- hexagonal K6MoP4 in P6_3mc: ML-r²SCAN+rVV10 hole mass 3.14 m_e
- Sr2CaHfZnB2O9 in R-3: ML-r2SCAN hole mass 4.1 m_e
- La3InS6 in R-3: ML-r²SCAN+rVV10, averaged at 300 K mean hole mass 2.47 mₑ
- trigonal Lu2Te2MoW2Se7 in P3m1: ML-r²SCAN+rVV10 hole mass 0.93 m_e
- trigonal RbTl3Br8 in P-3m1: ML-r²SCAN+rVV10 hole mass 4.2 m_e
- monoclinic MnTa2(Sb2O7)3 in P2_1/c: ML-r²SCAN+U hole mass 15.8 m_e
- monoclinic NaVCr2S7O24 in C2: ML-r²SCAN+U hole mass 20.9 m_e
- tetragonal TlLaCu2F8 in I422: ML-r2SCAN hole mass 8.5 m_e
- CoC4N4·6H2O in P21/c: ML-r²SCAN+U+rVV10 hole mass 15.2 m_e
- Ca2AgO3 in Aem2: ML-r²SCAN, without spin-orbit coupling, averaged at 300 K, over all directions mean hole mass 0.74 mₑ
- monoclinic C5H6ClN3 in P2_1/c: ML-r²SCAN+rVV10 hole mass 5.8 m_e
- GdBiO3 in Aea2: ML-r2SCAN hole mass 2.75 m_e
- orthorhombic MgSn2O2(PO4)2 in Fdd2: ML-r2SCAN hole mass 6.6 m_e
- triclinic Mg7(HPO4)4(PO4)2 in P-1: ML-r2SCAN hole mass 12.0 m_e
- orthorhombic Ba7H3SbO6U in P2_12_12_1: ML-r²SCAN+rVV10 hole mass 5.8 m_e
- tetragonal K2ZnZr(C2O4)4·8H2O in I-4: ML-r²SCAN+rVV10 hole mass 10.4 m_e
- triclinic C28H28CoN2O12 in P-1: ML-r²SCAN+rVV10 hole mass 21.0 m_e
- triclinic AgMo3O4(PO4)3 in P-1: ML-r²SCAN+U hole mass 9.2 m_e
- trigonal PbRhPuO6 in P-31c: ML-r²SCAN+U+rVV10 hole mass 2.44 m_e
- Li2ZrRh2O6 in C2/m: ML-r2SCAN hole mass 4.5 m_e
- tetragonal Sr3Np2Sn3I6Cl12 in I-4m2: ML-r²SCAN+rVV10 hole mass 5.1 m_e
- Mg2HgZn2Se5 in I-4m2: ML-r²SCAN+rVV10 hole mass 0.87 m_e
- triclinic Ba24I8Br3N12Cl in P-1: ML-r²SCAN+rVV10 hole mass 4.5 m_e
- monoclinic KTlBeCl4 in P2_1/m: ML-r²SCAN+rVV10 hole mass 1.68 m_e